# Approximate values from a learned model for possibly hypothetical materials

According to ML-r2SCAN meta-GGA, NaLuF4 in P3 has a m_h* of 12.6 m0.

At the ML-r2SCAN meta-GGA level, TiNi3 in P63/mmc shows an elastic shear modulus of 104 GPa.